Estimates for ideal, clean interfaces

crystal, functional, work of separation per unit area [J m⁻²]
P63mc MoN(10-10) on P4/mmm CoPt(001), ML-estimated r²SCAN+rVV10, 3.9
film of NdS (100) on ErAs (100), ML-estimated r²SCAN+rVV10, 1.7